Properties predicted by machine learning for possibly hypothetical materials (not first-principles results)

ML-r²SCAN+rVV10 run on TiAlN2(001) [rock salt (100)] on AgScO2(01-12) (remark: this method failed a lab check) finished: work of separation (WoS) = 1.96 J/m^2
ML-r²SCAN+rVV10 run on MnPt(101) on ScSb(100) (remark: this method failed a lab check) finished: work of separation (WoS) = 2.14 J/m^2
ML-r²SCAN+rVV10 run on I41/a ZrGeO4(001) on Fm-3m HfC(100) (remark: this method failed a lab check) finished: work of separation (WoS) = 1.42 J/m^2
ML-r²SCAN+rVV10 run on P63/mmc Zr2N2S(0001) on Pnma IrGe(001) (remark: this method failed a lab check) finished: work of separation (WoS) = 1.49 J/m^2
ML-r²SCAN+rVV10 run on RuO2(110) on RbO(001) (remark: this method failed a lab check) finished: work of separation (WoS) = 0.79 J/m^2
ML-r²SCAN+rVV10 run on NiS(11-20) on HfTe3(001) (remark: this method failed a lab check) finished: work of separation (WoS) = 0.36 J/m^2
ML-r²SCAN+rVV10 run on Cr3C2(100) on GeSe(100) (remark: this method failed a lab check) finished: work of separation (WoS) = 2.31 J/m^2
ML-r²SCAN+rVV10 run on P-4m2 AlInP2(001) [zincblende (100)] on P-3m1 La2O3(0001) (remark: this method failed a lab check) finished: work of separation (WoS) = 0.95 J/m^2
ML-r²SCAN+rVV10 run on TaNi3(001) on cubic ZnS(100) (remark: this method failed a lab check) finished: work of separation (WoS) = 2.27 J/m^2
ML-r²SCAN+rVV10 run on KHgF3(100) on Pd2B(010) (remark: this method failed a lab check) finished: work of separation (WoS) = 1.72 J/m^2
ML-r²SCAN+rVV10 run on FeAl3Si2(001) on CaUO4(01-12) (remark: this method failed a lab check) finished: work of separation (WoS) = 2.40 J/m^2
ML-r²SCAN+rVV10 run on ThIr5(10-10) on Be(0001) (remark: this method failed a lab check) finished: work of separation (WoS) = 4.17 J/m^2
ML-r²SCAN+rVV10 run on CoSi(100) on tetragonal GeO2(100) (remark: this method failed a lab check) finished: work of separation (WoS) = 1.28 J/m^2
ML-r²SCAN+rVV10 run on hexagonal Co(0001) on AgAlSe2(110) (remark: this method failed a lab check) finished: work of separation (WoS) = 1.61 J/m^2
ML-r²SCAN+rVV10 run on V3B2(100) on SiC2N4(100) (remark: this method failed a lab check) finished: work of separation (WoS) = 2.62 J/m^2
ML-r²SCAN+rVV10 run on TiN(100) on NiWO4(120), coincidence cell 2 (remark: this method failed a lab check) finished: work of separation (WoS) = 1.39 J/m^2